Estimates for ideal, clean interfaces

Crystal & Functional & Work of separation (WoS) [J/m²] \\
\hline
Ca(100)/ZrSiS(001) interface & ML-predicted r2SCAN+rVV10 & 1.37 \\